Properties predicted by machine learning for real and hypothetical materials (not simulated directly):

crystal  symmetry  theory  estimated band gap [eV]
Sr2Zn4Ge3Si  P-4m2  ML-DFT-r2SCAN  0.0